Values estimated by a neural network for real and hypothetical materials (not calculations):

With ML-r²SCAN with HSE06's shift, we obtain for amorphous Ta$_{2}$O$_{5}$–WO$_{3}$–TeO$_{2}$ (49.3 mol% Ta$_{2}$O$_{5}$, 32.8 mol% WO$_{3}$, 17.9 mol% TeO$_{2}$) (remark: a learned potential made the glass; this method failed a lab check) an estimated E$_{g}$ (Tauc) of 4.13 eV.
With ML-r²SCAN+rVV10 with HSE06 band edges, we obtain for Fm-3m LiH(100) on P63/m Si3N4(10-10) a valence band offset (LiH relative to Si$_{3}$N$_{4}$) of 0.14 eV.
Calculations on Co5ZnB2 in I4/mcm with ML-r2SCAN meta-GGA yield a plasma energy of 3.24 eV.
With ML-r2SCAN meta-GGA, we obtain for the (001) surface of IrZn2 in I4/mmm a surface formation energy of 0.91 J/m^2.
Calculations on Nb and Pd on each other's sites in NbPd$_{4}$C$_{4}$ in I4/m, no. 87 (charge: 0) with ML-r2SCAN meta-GGA yield a formation energy of a close antisite pair of 1.89 eV.
With ML-GGA-PBEsol, we obtain for OsAl$_{4}$Mn$_{2}$Ti$_{2}$Mg in P$\bar{3}$, no. 147 a bulk modulus of 135 GPa.
With ML-r2SCAN meta-GGA, we obtain for the a-Al$_{2}$O$_{3}$/Zr$_{3}$Pt interface (remark: a learned potential made the glass) a rigid work of separation of 3.37 J/m^2.
With ML-r2SCAN meta-GGA, we obtain for Ag$_{2}$In$_{3}$HfY$_{3}$ in P312, no. 149 a plasma energy of 2.26 eV.